Neural-network predictions for possibly hypothetical materials:

Calculations on K5MnZrVO5F6 [P4] with ML-PBEsol+U (remark: without LO-TO splitting) yield a highest-frequency Γ mode without LO–TO splitting of 801 cm-1.
Calculations on Pu3Ta4Tl3V3O28 [R3m] with ML-HSE06 hybrid DFT yield an estimated bandgap energy of 2.66 eV.
With ML-HSE06 hybrid DFT, we obtain for zinc on the aluminum site in Al2MoO6 [P42/mnm] (remark: further charges may be stable) a (0/-1) thermodynamic transition level above the valence band edge of 0.36 eV.
Calculations on amorphous As65Y24Ta11 oxynitride with 29% N with ML-r2SCAN meta-GGA (remark: a learned potential made the glass) yield an estimated Eg (with band tails) of 2.68 eV.
With ML-r2SCAN meta-GGA, we obtain for an isolated Se solute atom in Zr (zirconium) [P63/mmc] an enthalpy of dissolution of the solute from its elemental form of -1.16 eV.
Calculations on a (102)-oriented surface of NiCd [P21] with an ML model of the study of adsorption in HSE06+D4 (starting from r2SCAN's structures) yield a ΔE_ads(OH) at the HSE06-D4 level of -0.25 eV.
With ML-r2SCAN meta-GGA, we obtain for a-Ir78B19Si3 (remark: a learned potential made the glass) a mass per unit volume of 15.77 g cm⁻³.
Calculations on AlOCl [Pmmn] with ML-r2SCAN+rVV10 yield a me* of 0.44 mₑ.
With ML-HSE06 hybrid DFT, we obtain for Fe2Ge4AsPO16 [P321] an estimated bandgap energy of 3.99 eV.
With ML-r2SCAN meta-GGA, we obtain for Cu3SnO4 [C2/c] a heat of formation of -1.00 eV per atom.
Calculations on FeTcO4 [I41/a] with ML-r2SCAN meta-GGA yield a heat of formation of -1.50 eV per atom.
With ML-r2SCAN meta-GGA, we obtain for SrYbMg4Ga2F19 [P-1] a me* of 48 mₑ.